Surrogate-model predictions for possibly hypothetical materials.

Within ML-r2SCAN+rVV10 with HSE06 band edges, a hexagonal CrSb(10-10)/orthorhombic CaMnO3(100) stack (remark: this method failed a lab check) is found to have a ΦBp of 2.24 eV. P63/mmc Lu(10-10) on P-6m2 InSe(0001) was studied in ML-r2SCAN+rVV10 with HSE06 band edges (remark: this method failed a lab check), where its ΦBp equals 0.34 eV. Within ML-r2SCAN+rVV10 with HSE06 band edges, Fm-3m LaSb(100) on R3m AlSe(0001) (remark: this method failed a lab check) is found to have a ΦBp of 1.76 eV. an α2-Ti3Al(10-10)/orthorhombic Ta3N5(001) stack was studied in ML-r2SCAN+rVV10 with HSE06 band edges (remark: this method failed a lab check), where its ΦBp equals 2.10 eV. a delafossite PtCoO2(0001)/hexagonal BeO(10-10) stack was studied in ML-r2SCAN+rVV10 with HSE06 band edges (remark: this method failed a lab check), where its ΦBp equals 4.32 eV. Cmce Ga(100) on C2/c CaAl4O7(100) was studied in ML-r2SCAN+rVV10 with HSE06 band edges (remark: this method failed a lab check), where its ΦBp equals 3.84 eV. Within ML-r2SCAN+rVV10 with HSE06 band edges, a monoclinic Nb2Se(001)/rhombohedral Bi2Te3(0001) stack (remark: this method failed a lab check) is found to have a ΦBp of 1.08 eV. a cubic CoSi(100)/cubic Li3Sb(111) stack was studied in ML-r2SCAN+rVV10 with HSE06 band edges (remark: this method failed a lab check), where its ΦBp equals 0.24 eV.